Machine-learning estimates for real and hypothetical materials.

Task: estimate the ML-r2SCAN+rVV10 result for Fe(O2)F [Pc, monoclinic].
Answer: single-crystal elastic constant C66 43.9 GPa

Task: estimate the ML-r2SCAN+rVV10 result for Bi4MnSe7 [C2/m, monoclinic].
Answer: single-crystal elastic constant C66 27.6 GPa

Task: estimate the ML-r2SCAN meta-GGA result for Ag4Se4Sn [I4/mmm, tetragonal].
Answer: single-crystal elastic constant C66 9.8 GPa

Task: estimate the ML-r2SCAN meta-GGA result for Ag2In2Sn [C2/m].
Answer: single-crystal elastic constant C66 15.1 GPa

Task: estimate the ML-r2SCAN meta-GGA result for Na2Nb4O11 [Cc, monoclinic].
Answer: single-crystal elastic constant C66 42.4 GPa

Task: estimate the ML-r2SCAN meta-GGA result for Ca3Bi2TiO8 [P21].
Answer: single-crystal elastic constant C66 46.8 GPa

Q: What does ML-r2SCAN meta-GGA give for BaOsPdP2 [I-4m2, tetragonal]?
A: The single-crystal elastic constant C66 is 70.0 GPa.

Q: What does ML-r2SCAN+rVV10 give for BaRhSn [P4/nmm, tetragonal]?
A: The single-crystal elastic constant C66 is 38.5 GPa.